Approximate values from a learned model for possibly hypothetical materials (not simulated directly)

compound	symmetry	method	linear pressure coefficient of Eg [meV/GPa]
YMnSbO6	P312	ML-DFT (r2SCAN)	26